ML-r2SCAN meta-GGA predicts that trigonal Hf₃ZrSb₂P₂ in P3m1, trigonal has a density of states at the Fermi level of 0.229 per eV per atom.